Rough figures, taken from calculations and perturbed at random

approximate HSE06 predicts that N on O's site next to interstitial F in monoclinic ZrO2 (P21/c) (remark: N_O–F_i(+3) can rearrange into a lower defect; the host may rearrange around N_O–F_i(+3); N_O–F_i(0) can rearrange into a lower defect; N_O–F_i can rearrange into a lower defect) has a (0/3+) CTL above the VBM of 1.65 eV.